CsAg2PS4 (space group I222), P vacancy, in the growth that favours it most by ML-r2SCAN+rVV10 with HSE06 band edges (remark: further charges may be stable) -> defect formation energy at mid-gap 1.62 eV
BaLa₂ZnSe₅ (space group No. 62), Mg-for-La substitution (Mg_La), under the most favorable growth conditions for the defect by ML-r2SCAN+rVV10 with HSE06 band edges (remark: further charges may be stable) -> defect formation energy at mid-gap 0.78 eV
Ca₃HfZr₂N₆ (space group No. 12), Ir-for-Zr substitution (Ir_Zr), under the most favorable growth conditions for the defect by ML-r2SCAN with HSE06 band edges (remark: further charges may be stable) -> defect formation energy at mid-gap 3.28 eV
InSbSe (space group No. 8), N-for-Se substitution (N_Se), under the most favorable growth conditions for the defect by ML-r2SCAN+rVV10 with HSE06 band edges (remark: further charges may be stable) -> defect formation energy at mid-gap 2.51 eV
Y2SSe2 (space group R-3m), interstitial H, in the growth that favours it most by ML-r2SCAN+rVV10 with HSE06 band edges (remark: further charges may be stable) -> defect formation energy at mid-gap 1.44 eV
BeNiO₃ (space group No. 148), O vacancy (V_O), under the most favorable growth conditions for the defect by ML-r2SCAN with HSE06 band edges (remark: further charges may be stable) -> defect formation energy at mid-gap 1.74 eV
C₁₄H₈N₂O₄ (space group No. 19), F-for-O substitution (F_O), under the most favorable growth conditions for the defect by ML-r2SCAN with HSE06 band edges (remark: further charges may be stable) -> defect formation energy at mid-gap 1.43 eV
RuTe2 (space group Pnnm), I on Te's site, in the growth that favours it most by ML-r2SCAN with HSE06 band edges (remark: further charges may be stable) -> defect formation energy at mid-gap 1.81 eV